# Neural-network predictions for real and hypothetical materials

When TmNi2Zn in P63/mmc is calculated with ML-r2SCAN (remark: 4f levels left out), the predicted band gap is 0.00 eV. When a (0001)-oriented surface of rhombohedral SrNi4Sb2 in R-3m, No. 166 is calculated with ML-r2SCAN, the surface energy is 0.91 J/m². When tetragonal RuCuV2 in P4/mmm, No. 123 is calculated with ML-r2SCAN, the predicted band gap is 0.00 eV. We ran ML-r2SCANh on Sc2SnMo2O9 in P4/m (remark: without LO-TO splitting) and found that its highest zone-center phonon is 806 cm⁻¹. We ran ML-r2SCAN on the neutral point defect V(P) in monoclinic GaAl2P3 in Cc, No. 9 (P-rich) and found that its formation energy is 4.32 eV. When La23RuO37 in P1 is calculated with ML-r2SCAN, the shear modulus is 43.8 GPa. We ran ML-r2SCAN+rVV10 on Ni(001) on MgTiO3(0001) (ilmenite structure) (remark: this method failed a lab check) and found that its work of separation is 1.13 J/m². When the neutral point defect V(Ca) in orthorhombic Ca2TeSe in Pmmn, No. 59 (Ca-rich) is calculated with ML-r2SCAN+rVV10, the formation energy is 5.98 eV. We ran ML-r2SCAN+U on NaCuPd2F8 in C2/m and found that its predicted band gap is 0.58 eV. When orthorhombic La5MgZn6 in Immm, No. 71 is calculated with ML-r2SCAN, the phonon-limited resistivity at 300 K is 109 μΩ cm. When a (100)-oriented surface of monoclinic Ra2Mg3F10 in C2/m, No. 12 is calculated with ML-r2SCAN, the ionization energy is 7.83 eV. When a (102)-oriented surface of tetragonal NpW2Pd9 in P4/mmm, No. 123 is calculated with ML-r2SCAN, the surface energy is 1.71 J/m². When the point defect W(i) in orthorhombic La2W2O9 in Pbcn, No. 60 (in the growth that favours it most) is calculated with ML-r2SCAN with HSE06 band edges (remark: further charges may be stable), the formation energy with Fermi level in mid gap is -1.38 eV. We ran ML-r2SCAN on monoclinic PaTa8V7O40 in Cm, No. 8 (temperature: 300) and found that its mean lattice thermal conductivity with one isotope of each element at 300 K by the Boltzmann equation in r2SCAN is 1.56 W/(m K). When the ScAl3/3C-SiC(110) interface is calculated with ML-r2SCAN with HSE06 band edges (remark: this method failed a lab check), the electron barrier is 0.60 eV. We ran ML-r2SCAN+rVV10 on Hf0.67Y0.2Zr0.13O0.891N0.672 glass (remark: a learned potential made the glass) and found that its density is 8.40 g/cm³. We ran ML-r2SCAN+rVV10 with HSE06 band edges on a Ca(001)/LiYF4(112) (scheelite structure) stack and found that its electron barrier is 2.12 eV. We ran ML-r2SCAN+rVV10 with HSE06 band edges on the I4_1/amd Sn(100)/F-43m ScNiSb(110) interface (remark: this method failed a lab check) and found that its electron barrier is 0.25 eV. When orthorhombic YTaNb4Mo2 in Pna2_1, No. 33 is calculated with ML-r2SCAN, the formation energy is 0.04 eV per atom. We ran ML-r2SCAN+U on a single Cr ↔ Be site swap in cubic BeCr2O4 in Fd-3m, No. 227 (charge: 0) and found that its energy to exchange two nearby atoms is 2.95 eV. We ran ML-r2SCAN on hexagonal CaGa2N2 in P-6m2, No. 187 and found that its electron effective mass is 0.182 electron masses. We ran ML-r2SCAN on the (010) surface of ErPdGe in Imm2 and found that its surface energy is 1.55 J/m². We ran ML-r2SCAN on the Ti2Pd3/β-Ga2O3(-201) interface and found that its interface energy is -1.74 J/m². We ran ML-PBEsol + SOC on hexagonal HfCrAl in P-62m, No. 189 and found that its phonon-limited resistivity at 300 K is 111 μΩ cm.